Estimated by a model fitted to DFT

crystal	method	remark	work of separation W_sep [J/m²]
cubic ZnS(110) grown on Sr2B2O5(001)	surrogate r2SCAN+rVV10	-	1.12
HfB2(11-20) grown on rhombohedral LaAlO3(01-12)	surrogate r2SCAN+rVV10	this method failed a lab check: work of separation	2.6
Mo(110) grown on PdSb2(110)	surrogate r2SCAN+rVV10	-	3.27
TmAu(110) grown on ZnGa2O4(110)	surrogate r2SCAN+rVV10	this method failed a lab check: work of separation	2.54
Ta2Ni(110) grown on RbPrSe2(0001)	surrogate r2SCAN+rVV10	this method failed a lab check: work of separation	0.57
K2Pt(110) grown on Ca2Al2O5(010)	surrogate r2SCAN+rVV10	-	1.25
ZrMo2(100) grown on Cu3VSe4(100)	surrogate r2SCAN+rVV10	this method failed a lab check: work of separation	2.88
Mg2SiO4(101) grown on YNbO4(010)	surrogate r2SCAN+rVV10	-	0.99